Estimates for ideal, clean interfaces

FeAl3Si2(001)/PrPt2(100) junction by ML-predicted r2SCAN+rVV10 -> work of separation 3.42 J/m²
Sr4P2O(001)/AlAsO4(10-12) junction by ML-predicted r2SCAN+rVV10 -> work of separation 2.63 J/m²
LaAsTe(001)/cubic ZnS(110) junction by ML-predicted r2SCAN+rVV10 -> work of separation 0.62 J/m²
TiGa3(112)/NiSb(10-10) junction by ML-predicted r2SCAN+rVV10 -> work of separation 1.58 J/m²
Fm-3m Rb2Se(110) on P31c Si3N4(10-10) by ML-predicted r2SCAN+rVV10 -> work of separation 1.93 J/m²
Mg(0001) coating on MoN-terminated MoN(11−20) by ML-predicted r2SCAN+rVV10 (remark: this method has passed no lab check, and failed one on pairs that react) -> work of separation 2.35 J/m²
TiSe2(0001)/TiSi2(111) (Fddd) junction by ML-predicted r2SCAN+rVV10 -> work of separation 0.51 J/m²
Cu(111)/TaB(111) junction by ML-predicted r2SCAN+rVV10 -> work of separation 3.73 J/m²
ScPt(111)/In(001) junction by ML-predicted r2SCAN+rVV10 -> work of separation 2.39 J/m²
Pm-3m ErMg(111) on R-3m LiRhO2(0001) by ML-predicted r2SCAN+rVV10 (remark: this method failed a lab check: work of separation) -> work of separation 2.81 J/m²
TaSi2(0001)/Ti2AlC(0001) junction by ML-predicted r2SCAN+rVV10 -> work of separation 4.9 J/m²
Ag(110)/LaCuO3(11-20) junction by ML-predicted r2SCAN+rVV10 -> work of separation 1.6 J/m²
Im-3m Cs(100) on Pm-3m TmTl(111) by ML-predicted r2SCAN+rVV10 -> work of separation 0.83 J/m²
Sb(0001) coating on V2C(110) by ML-predicted r2SCAN+rVV10 (remark: this method has passed no lab check, and failed one on pairs that react) -> work of separation 2.03 J/m²
Im-3m Nb(100) on R-3m Bi(0001) by ML-predicted r2SCAN+rVV10 -> work of separation 2.2 J/m²
Ba2PCl(10-14)/RbH(100) junction by ML-predicted r2SCAN+rVV10 -> work of separation 0.41 J/m²